Machine-learning estimates, not calculations

Compound; Symmetry; System; Theory; Remark; Result
HfO2; Pca21; interstitial Fe next to interstitial H; ML-DFT-HSE06; shallow levels aren't counted; (3+/4+) level relative to the valence band maximum 1.64 eV
GaN; -; As_{N}–Sr_{Ga}; ML-estimated DFT-HSE06; shallow levels aren't counted; (+/2+) level relative to the valence band maximum 0.43 eV
theta-Al₂O₃; -; Li_{Al}–Sc_{Al}; surrogate DFT-HSE06; shallow levels aren't counted; (0/+) level relative to the valence band maximum 0.54 eV
quartz (SiO₂); P3₂21, No. 154; P_{O}–Kᵢ; ML-predicted DFT-HSE06; shallow levels aren't counted; (2−/0) level relative to the valence band maximum 7.29 eV